# A fitted model's guesses for materials that may not exist (not simulated directly)

Calculations on Mg vacancy migration in GeMgN$_2$ (Pna2$_1$) (ion charge: 2, path: the easiest) with ML-HSE06 on a learned potential's paths yield a migration barrier of 0.85 eV.